Estimates, from a fitted model

For each compound: ML-estimated band gap [eV]; ML-estimated energy of formation [eV/atom]; ML-estimated hardness [GPa]; ML-estimated high-frequency dielectric constant; ML-estimated Debye temperature [K]
AsK0.98Rb0.02Zn [F-43m]: 1.15 -0.55 2.4 7.7 260
K₄Ge₃Ga₆O₁₇: 4.87 -2.2 6.4 2.8 390
Cu₁.₈Ag₄.₂PS₅Br: 1.96 -0.30 1.3 6.3 190
SrP₂Sn: 1.39 -0.67 4.4 9 270
K2.8Rb0.2B6ClO10: 6.86 -2.6 4.2 2.3 490
Zn₀.₀₅Cd₀.₄₄Cu₁.₈SnHg₀.₆₆O₄.₁: 1.53 -1.1 4.1 5.4 290
EuSi2N2: 1.51 -1.1 11 6.9 470
Ca₈B₅O₁₅F: 6.59 -3.3 6.3 2.8 510